Estimates for ideal, clean interfaces

ScB12(110)/Zr2Se(100) interface; ML-r2SCAN+rVV10; work of separation (WoS): 2.6 J m-2
V3Sb(110)/Zr(10-10) interface; ML-r2SCAN+rVV10; work of separation (WoS): 4.4 J m-2
YZn(100)/Mg2SiO4(100) interface; ML-r2SCAN+rVV10 (remark: this method failed a lab check: work of separation); work of separation (WoS): 1.3 J m-2
film of NiAl(110) on Al-terminated γ-LiAlO2-type LiAlO2(101); ML-r2SCAN+rVV10 (remark: this method failed a lab check: a work of adhesion's change between two substrates); interfacial cleavage energy: 1.8 J m-2